# A fitted model's guesses for materials that may not exist

[ML-r2SCAN+rVV10] Na₆AlAs₃ in P6₃/m, (0001) slab: valence band maximum below the vacuum level = 3.2 eV
[ML-r2SCAN+rVV10] amorphous Sb5Se53Te42 (remark: a learned potential made the glass): E = 17 GPa
[ML-r2SCAN with HSE06 band edges] GaAl₂N₃ in Cm, Ni_Al (remark: further charges may be stable): (0/1-) CTL above the VBM = 2.4 eV
[ML-DFT-r2SCAN] LiTa₅Ru₆ in Immm, (110) slab: workfunction = 4.0 eV